Surrogate-model predictions:

1. NbC(100) (Fm$\bar{3}$m) on BAs(110) (F$\bar{4}$3m): ML-r2SCAN+rVV10 with HSE06 band edges (remark: this method failed a lab check) electron barrier height 1.4 eV
2. ZrMo$_{2}$(111) (Fd$\bar{3}$m) on Zn$_{3}$Mo$_{2}$O$_{9}$(001) (P2$_{1}$/m): ML-r2SCAN+rVV10 with HSE06 band edges (remark: this method failed a lab check) electron barrier height 1.0 eV
3. R32 Ni3Se2(10-11) on Aea2 Si2CN4(100): ML-r2SCAN+rVV10 with HSE06 band edges (remark: this method failed a lab check) electron barrier height 3.6 eV
4. Ir(111) (Fm$\bar{3}$m) on AlSb(110) (F$\bar{4}$3m): ML-r2SCAN+rVV10 with HSE06 band edges (remark: this method failed a lab check) electron barrier height 0.8 eV
5. TiAl$_{3}$(112) (I4/mmm) on MgTe(11$\bar{2}$0) (P6$_{3}$mc), lattice match 3: ML-r2SCAN+rVV10 with HSE06 band edges (remark: this method failed a lab check) electron barrier height 1.3 eV
6. Au(100) (Fm$\bar{3}$m) on CsCl(110) (Pm$\bar{3}$m): ML-r2SCAN+rVV10 with HSE06 band edges (remark: this method failed a lab check) electron barrier height 3.6 eV
7. Ag(110) (Fm$\bar{3}$m) on GaN(0001)A (P6$_{3}$mc), lattice match 2: ML-r2SCAN+rVV10 with HSE06 band edges (remark: this method failed a lab check) electron barrier height 1.0 eV
8. Mo(110) (Im$\bar{3}$m) on CdSe(100) (F$\bar{4}$3m): ML-r2SCAN+rVV10 with HSE06 band edges (remark: this method failed a lab check) electron barrier height 0.3 eV